{"compound": "La3NO3", "space_group": "Pna21, #33", "method": "ML-r²SCAN+rVV10", "hole effective mass m_p* [m₀]": 2.82}
{"compound": "C8H16BaN4O9S2", "space_group": "P-1", "method": "ML-r²SCAN+rVV10", "hole effective mass m_p* [m₀]": 11.1}
{"compound": "Ba2MoO5", "space_group": "P21, #4", "method": "ML-r²SCAN", "hole effective mass m_p* [m₀]": 10.6}
{"compound": "BaYPO5", "space_group": "P3121, #152", "method": "ML-r²SCAN", "hole effective mass m_p* [m₀]": 2.53}